Learned estimates of DFT results.

Ag3 Cr2 In2 Rh1 Te8 [Aem2, no. 39] was studied in ML-r2SCAN+rVV10, where its elastic anisotropy index Aᵁ equals 0.68.

Within ML-DFT-r2SCAN, Ge1 O6 Se2 [P2_1/c, no. 14] is found to have a valence-band separation E_v1 − E_v2 of 0.004 eV.